ML-r²SCAN+rVV10 gives As2Te3O11 (#2) a stiffness matrix element C11 of 86 GPa.